Approximate values from a learned model for real and hypothetical materials

## HgMg4Se5 (I-4m2), interstitial Se, in the growth that favours it most
ML-r2SCAN with HSE06 band edges results
remark: further charges may be stable
formation energy with Fermi level at valence band top (charge +2): 0.79 eV

## Rb3Ba3P3Se8S4 (P-42m), interstitial S, in the growth that favours it most
ML-r2SCAN+rVV10 with HSE06 band edges results
remark: further charges may be stable
formation energy with Fermi level at valence band top (charge +2): 0.69 eV

## Fe₂AlN₃ (Imm2), Ga_N, growth conditions giving the lowest defect formation energy
ML-r2SCAN with HSE06 band edges results
remark: further charges may be stable
formation energy with Fermi level at valence band top (charge +2): 2.56 eV

## Cd3HgW2S8O4 (P-1), Zn on Cd's site, in the growth that favours it most
ML-r2SCAN+rVV10 with HSE06 band edges results
remark: further charges may be stable
formation energy with Fermi level at valence band top (charge +2): 0.84 eV

## CeO₂ (ceric oxide) (Fm3̄m), Yb_Ce, growth conditions giving the lowest defect formation energy
ML-r2SCAN with HSE06 band edges results
remark: further charges may be stable
formation energy with Fermi level at valence band top (charge +2): -0.13 eV

## ordered Mg₀.₂₅Zn₀.₇₅Te (P4̄3m), Teᵢ, growth conditions giving the lowest defect formation energy
ML-r2SCAN with HSE06 band edges results
remark: further charges may be stable
formation energy with Fermi level at valence band top (charge +2): 1.77 eV

## RaGeO₃ (I4₁/a), Raᵢ, growth conditions giving the lowest defect formation energy
ML-r2SCAN with HSE06 band edges results
remark: further charges may be stable
formation energy with Fermi level at valence band top (charge +2): -2.88 eV

## CuBN₂ (I4̄2d), v_N, growth conditions giving the lowest defect formation energy
ML-r2SCAN with HSE06 band edges results
remark: further charges may be stable
formation energy with Fermi level at valence band top (charge +2): 1.15 eV

## Cd₆Sb₄Te₉Se₃ (P1), v_Se, growth conditions giving the lowest defect formation energy
ML-r2SCAN+rVV10 with HSE06 band edges results
remark: further charges may be stable
formation energy with Fermi level at valence band top (charge +2): 0.69 eV

## Rb₂PtCl₆ (rubidium chloroplatinate) (Fm3̄m), v_Pt, growth conditions giving the lowest defect formation energy
ML-r2SCAN+rVV10 with HSE06 band edges results
remark: further charges may be stable
formation energy with Fermi level at valence band top (charge +2): 3.55 eV

## CdSiP₂ (cadmium silicon diphosphide) (I4̄2d), Si_Cd, growth conditions giving the lowest defect formation energy
ML-r2SCAN with HSE06 band edges results
remark: further charges may be stable
formation energy with Fermi level at valence band top (charge +2): -0.71 eV

## Li₈PaNb₇O₂₄ (R3), Li_Pa, growth conditions giving the lowest defect formation energy
ML-r2SCAN with HSE06 band edges results
remark: further charges may be stable
formation energy with Fermi level at valence band top (charge +2): 2.89 eV